HfTiFe2 (P4/mmm) by ML-r2SCAN meta-GGA -> plasma energy ħω_p 4.03 eV